Estimated by a model fitted to DFT

When the Fm-3m Rb2Se(110)/F-43m BeS(110) interface is calculated with surrogate r2SCAN+rVV10, the work of interfacial separation is 0.38 J/m². When the P4132 Ta3Al2C(100)/P4132 Nb3Al2C(100) interface is calculated with surrogate r2SCAN+rVV10, the work of interfacial separation is 5.02 J/m². We ran surrogate r2SCAN+rVV10 on the Cmcm TiSi2(010)/Pnma Ir3Si4(100) interface and found that its work of interfacial separation is 3.45 J/m². When the Im-3m Li(110)/Pm-3m YbPd(111) interface is calculated with surrogate r2SCAN+rVV10, the work of interfacial separation is 2.01 J/m². When the Pnma Ir2Si(100)/Pmn21 Cu2HgSiS4(010) interface is calculated with surrogate r2SCAN+rVV10 (remark: this method failed a lab check: work of separation), the work of interfacial separation is 1.85 J/m². We ran surrogate r2SCAN+rVV10 on Cmcm TiSi2(010) on I41/amd Sn(101) and found that its work of interfacial separation is 2.01 J/m². When the P63/mmc Os(10-10)/Cmcm Pd3S(111) interface is calculated with surrogate r2SCAN+rVV10, the work of interfacial separation is 4.06 J/m². When the P63/mcm Ti5Si3(10-10)/C2/m NbSb2(001) interface is calculated with surrogate r2SCAN+rVV10, the work of interfacial separation is 3.37 J/m². When Pm-3m PdCu3(110) on P4/nmm SnO(001) is calculated with surrogate r2SCAN+rVV10 (remark: this method failed a lab check: work of separation), the work of interfacial separation is 1.64 J/m². When the Fd-3m LiGa(111)/R-3 ZnTiO3(0001) interface is calculated with surrogate r2SCAN+rVV10 (remark: this method failed a lab check: work of separation), the work of interfacial separation is 1.74 J/m². When the P212121 As2O5(100)/Fm-3m PbS(100) interface is calculated with surrogate r2SCAN+rVV10, the work of interfacial separation is 1.28 J/m². When R-3m PtCoO2(0001) on I4/mmm Gd2BiO2(101) is calculated with surrogate r2SCAN+rVV10, the work of interfacial separation is 3.76 J/m². We ran surrogate r2SCAN+rVV10 on the I4/mmm Bi2O2Te(103)/P63/mmc LaSeF(10-10) interface and found that its work of interfacial separation is 0.45 J/m². When a film of Y(0001) on berlinite-structured AlPO4(10−12) is calculated with surrogate r2SCAN+rVV10 (remark: this method failed a lab check: a work of adhesion's change between two substrates), the work of separation (WoS) is 1.94 J/m². We ran surrogate r2SCAN+rVV10 on Pbam Y4C5(100) on Pm-3m TiRu(100) and found that its work of interfacial separation is 2.59 J/m². When the P4/nmm ZrSiSe(001)/R-3c Al2O3(11-23) interface is calculated with surrogate r2SCAN+rVV10 (remark: this method failed a lab check: work of separation), the work of interfacial separation is 0.59 J/m².